Zn2Si (RT): ML-estimated C_44 = 46.6 GPa
CuSbO3F (RT): ML-estimated band-gap energy = 2.97 electronvolts
CsY2Ag3Te5 (RT): ML-estimated band-gap energy = 1.10 electronvolts
Cr2Zr0.95Si0.05 (RT): ML-estimated C_44 = 103 GPa
niobium indium antimonide (Nb2InSb) (RT): ML-estimated volume modulus = 100 GPa
Ga0.1Fe1.9SiO4 (RT): ML-estimated band-gap energy = 3.36 electronvolts
barium nickel iron arsenide (BaNi1.76Fe0.24As2) (RT): ML-estimated resistivity = 72 μΩ·cm
CaMoS4 (RT): ML-estimated volume modulus = 47.9 GPa